| Crystal | Space group | Functional | Conduction spin splitting [meV] |
|---|---|---|---|
| Ta2K3AsTe11 | Cc | ML-r²SCAN+SOC | 13.6 |
| C4H14Cl4N2Cu | P2_1/c | ML-r²SCAN+SOC | 0.0 |
| Fr3SbSe3 | P213 | ML-r²SCAN+SOC | 14.9 |
| CeLiRbS3 | P2_1/m | ML-r²SCAN+SOC | 0.0 |
| Sr4GeSeI2 | P2/m | ML-r²SCAN+SOC | 0.0 |
| TiYAsO6 | P-31c | ML-r²SCAN+SOC | 0.0 |
| RbInSnI6 | P312 | ML-r²SCAN+SOC | 4.1 |
| C13H15FO | P-1 | ML-r²SCAN+SOC | 0.0 |
| K5Te2O4F9 | C2/c | ML-r²SCAN+SOC | 0.0 |
| Ra2ScGaO5 | Imma | ML-r²SCAN+SOC | 0.0 |
| KMg(CO3)F | P-62m | ML-r²SCAN+SOC | 0.0 |
| Sn2PaLi3S6 | C2/m | ML-r²SCAN+SOC | 0.0 |
| ZnCu2CS4 | C2 | ML-r²SCAN+SOC | 0.1 |
| CeHf2Br4 | I4/m | ML-r²SCAN+SOC | 0.0 |
| GeMoO4 | P21/c | ML-r²SCAN+SOC | 0.0 |
| RbTaV2O8 | C2/m | ML-r²SCAN+SOC | 0.0 |
| Fe8Ti4GeSi3 | R-3m | ML-r²SCAN+SOC | 0.0 |
| BeZnSe2 | I-42d | ML-r²SCAN+SOC | 0.0 |
| GdCuK2Cl6 | Fm-3m | ML-r²SCAN+SOC | 0.0 |
| Na2F3 | P-1 | ML-r²SCAN+SOC | 0.0 |
| C9H12CuN4O4 | P-1 | ML-r²SCAN+SOC | 0.0 |
| Tl3Li3SbCl9 | P4/mnc | ML-r²SCAN+SOC | 0.0 |
| Cs8Pa4I15O4F5 | P-1 | ML-r²SCAN+SOC | 0.0 |
| CuCa2O2Cl | R-3m | ML-r²SCAN+SOC | 0.0 |